# Estimates from a network trained on simulations for real and hypothetical materials (not calculations)

[an ML model of a dielectric-dependent hybrid + spin-orbit coupling] β-AlGaO₃/β-Al₁.₅In₀.₂₅Ga₀.₂₅O₃ grown on β-In₂O₃(010) (remark: this method failed a lab check): valence band offset (first layer relative to the second layer) = 0.21 eV
[an ML model of a dielectric-dependent hybrid + spin-orbit coupling] β-Al₀.₅In₀.₂₅Ga₁.₂₅O₃/β-(AlₓGa₁₋ₓ)₂O₃ (x = 0.375) grown on β-In₀.₂₅Ga₁.₇₅O₃(2̄01) (remark: this method failed a lab check): valence band offset (first layer relative to the second layer) = 0.19 eV
[an ML model of a dielectric-dependent hybrid + spin-orbit coupling] β-(AlₓGa₁₋ₓ)₂O₃ (x = 0.625)/β-Ga₂O₃ grown on β-AlIn₀.₂₅Ga₀.₇₅O₃(2̄01) (remark: this method failed a lab check): valence band offset (first layer relative to the second layer) = -0.28 eV
[an ML model of a dielectric-dependent hybrid + spin-orbit coupling] β-Al0.5In0.5GaO3/β-Al1.5In0.25Ga0.25O3 on β-Al0.25In0.25Ga1.5O3(−201) (remark: this method failed a lab check): valence band offset (first layer relative to the second layer) = 0.58 eV
[an ML model of a dielectric-dependent hybrid + spin-orbit coupling] SrTiO₃/CaSnO₃ grown on NaSbO₃(001) (remark: this method failed a lab check): valence band offset (first layer relative to the second layer) = 1.07 eV
[an ML model of a dielectric-dependent hybrid + spin-orbit coupling] β-(InₓGa₁₋ₓ)₂O₃ (x = 0.125)/β-AlInₓGa₁₋ₓO₃ (x = 0.25) grown on β-Al₁.₅Ga₀.₅O₃(001) (remark: this method failed a lab check): valence band offset (first layer relative to the second layer) = 0.16 eV
[an ML model of a dielectric-dependent hybrid + spin-orbit coupling] La0.5Y0.5InO3/Ba0.5Sr0.5Zr0.25Ti0.75O3 on LaInO3(001) (remark: this method failed a lab check): valence band offset (first layer relative to the second layer) = -0.15 eV
[an ML model of a dielectric-dependent hybrid + spin-orbit coupling] LaScO₃/BaHfₓGe₁₋ₓO₃ (x = 0.75) grown on KTaO₃(001) (remark: this method failed a lab check): valence band offset (first layer relative to the second layer) = 0.37 eV
[an ML model of a dielectric-dependent hybrid + spin-orbit coupling] LaAlₓSc₁₋ₓO₃ (x = 0.25)/SrHfO₃ grown on SmScO₃(001) (remark: this method failed a lab check): valence band offset (first layer relative to the second layer) = 0.56 eV
[an ML model of a dielectric-dependent hybrid + spin-orbit coupling] KₓAg₁₋ₓTaO₃ (x = 0.5)/KSbO₃ grown on KSbO₃(001) (remark: this method failed a lab check): valence band offset (first layer relative to the second layer) = 0.48 eV
[an ML model of a dielectric-dependent hybrid + spin-orbit coupling] β-AlGaO₃/β-Al₀.₂₅In₀.₂₅Ga₁.₅O₃ grown on β-Al₀.₂₅Ga₁.₇₅O₃(2̄01) (remark: this method failed a lab check): valence band offset (first layer relative to the second layer) = -0.32 eV
[an ML model of a dielectric-dependent hybrid + spin-orbit coupling] β-Al0.5Ga1.5O3/β-Al0.5In0.25Ga1.25O3 on β-Sc2O3(010) (remark: this method failed a lab check): valence band offset (first layer relative to the second layer) = -0.03 eV
[an ML model of a dielectric-dependent hybrid + spin-orbit coupling] Sr0.5Pb0.5HfO3/Ba0.5Pb0.5HfO3 on KNb0.5Sb0.5O3(001) (remark: this method failed a lab check): valence band offset (first layer relative to the second layer) = 0.33 eV
[an ML model of a dielectric-dependent hybrid + spin-orbit coupling] AgNbS₃/LaGaₓSc₁₋ₓO₃ (x = 0.75) grown on LaScO₃(001) (remark: this method failed a lab check): valence band offset (first layer relative to the second layer) = 0.42 eV
[an ML model of a dielectric-dependent hybrid + spin-orbit coupling] LaSc0.25In0.75O3/BiInO3 on Ba0.5Pb0.5TiO3(001) (remark: this method failed a lab check): valence band offset (first layer relative to the second layer) = -0.71 eV
[an ML model of a dielectric-dependent hybrid + spin-orbit coupling] β-(AlₓGa₁₋ₓ)₂O₃ (x = 0.625)/β-(InₓGa₁₋ₓ)₂O₃ (x = 0.25) grown on β-Al₀.₅In₀.₂₅Ga₁.₂₅O₃(2̄01) (remark: this method failed a lab check): valence band offset (first layer relative to the second layer) = -0.53 eV
[an ML model of a dielectric-dependent hybrid + spin-orbit coupling] BaₓSr₁₋ₓZrO₃ (x = 0.5)/KₓNa₁₋ₓSbO₃ (x = 0.5) grown on LaAlO₃(001) (remark: this method failed a lab check): valence band offset (first layer relative to the second layer) = 0.61 eV
[an ML model of a dielectric-dependent hybrid + spin-orbit coupling] BaₓPb₁₋ₓTiO₃ (x = 0.5)/BaZrO₃ grown on KTaO₃(001) (remark: this method failed a lab check): valence band offset (first layer relative to the second layer) = 1.14 eV
[an ML model of a dielectric-dependent hybrid + spin-orbit coupling] PbTiO₃/PbSnO₃ grown on Ba₀.₅Pb₀.₅TiO₃(001) (remark: this method failed a lab check): valence band offset (first layer relative to the second layer) = 0.57 eV
[an ML model of a dielectric-dependent hybrid + spin-orbit coupling] β-AlGaO₃/β-Ga₂O₃ grown on β-Al₁.₂₅Ga₀.₇₅O₃(010) (remark: this method failed a lab check): valence band offset (first layer relative to the second layer) = -0.01 eV
[an ML model of a dielectric-dependent hybrid + spin-orbit coupling] SrZrₓSn₁₋ₓO₃ (x = 0.75)/BaSnO₃ grown on KTa₀.₂₅Nb₀.₇₅O₃(001) (remark: this method failed a lab check): valence band offset (first layer relative to the second layer) = 0.06 eV
[an ML model of a dielectric-dependent hybrid + spin-orbit coupling] β-(AlₓGa₁₋ₓ)₂O₃ (x = 0.375)/β-AlₓIn₁₋ₓGaO₃ (x = 0.75) grown on β-Al₀.₂₅Ga₁.₇₅O₃(2̄01) (remark: this method failed a lab check): valence band offset (first layer relative to the second layer) = -0.18 eV
[an ML model of a dielectric-dependent hybrid + spin-orbit coupling] β-Al1.25In0.5Ga0.25O3/β-AlIn0.5Ga0.5O3 on β-Al0.25Ga1.75O3(−201) (remark: this method failed a lab check): valence band offset (first layer relative to the second layer) = -0.13 eV
[an ML model of a dielectric-dependent hybrid + spin-orbit coupling] PbHfₓGe₁₋ₓO₃ (x = 0.25)/BiGaO₃ grown on NaNbO₃(001) (remark: this method failed a lab check): valence band offset (first layer relative to the second layer) = -0.17 eV